Neural-network predictions for materials that may not exist (not first-principles results).

Q: What does ML-DFT (r2SCAN) give for Hf0.59Ti0.22B0.14Cu0.05 metallic glass (remark: a learned potential made the glass)?
A: The ρ is 11.22 g/cm^3.

Q: What does ML-r2SCAN+rVV10 give for amorphous Si61B39 oxynitride with 38% N (remark: a learned potential made the glass)?
A: The ρ is 2.31 g/cm^3.